{"compound": "B1 KF(100) grown on bixbyite Gd₂O₃(110)", "method": "ML-r2SCAN+rVV10", "remark": "this method failed a lab check", "work of separation [J/m2]": 0.74}
{"compound": "body-centered cubic K(110) grown on orthorhombic KAuO₂(001), coincidence cell 4", "method": "ML-r2SCAN+rVV10", "remark": "this method failed a lab check", "work of separation [J/m2]": 0.49}